Estimates, from a fitted model

# ML-estimated fundamental band gap [electron-volts]
AgBS2, 3.36
GePdSe3, 1.59
SrTa0.03Nb0.97NO2, 1.95
BeCa2P2, 1.82
AsCdK, 0.43
NiO6PdY2, 1.59
PbGa0.3Al1.7O4, 4.30
Hf2Na4O12Si3 (R-3c, No. 167), 6.21
Gd1.99Sm0.01O2S, 4.64
Na2PdSi2 (P-3m1, No. 164), 0.97
Nb2Tl3KSe12, 1.28
F7RbZr2, 4.07
CuSSe4Sn, 1.07
Si0.94Sn0.06S2, 3.28
Cs2RbGdCl6, 5.85
As2MgSn, 1.11